Surrogate-model predictions

ML-r²SCAN+rVV10 predicts that P-31m BaSb2O6(10-12) on P2/c YTaO4(001) has a work of separation of 1.5 J/m².
ML-r²SCAN+rVV10 gives Au(001) on Sr-ended SrHfO3(101) (orthorhombic perovskite structure) (remark: this method failed a lab check: a work of adhesion's change between two substrates) a work of separation of 1 J/m².
ML-r²SCAN+rVV10 gives Pm$\bar{3}$m Mg$_{3}$NF$_{3}$(100) on Fd$\bar{3}$m zinc chromite (100) a work of separation of 1.7 J/m².
ML-r²SCAN+rVV10 predicts that Pm$\bar{3}$m YPt$_{3}$(111) on P6$_{3}$/mmc Pt$_{2}$B(10$\bar{1}$0) has a work of separation of 3.7 J/m².